Machine-learning estimates, not calculations

polar orthorhombic HfO2, empty Hf lattice site paired with substitutional In on the Hf site at nearest-neighbour distance
functional: ML-predicted HSE06
remark: shallow levels aren't counted
ε(-2/-3) above the valence band maximum: 2.02 eV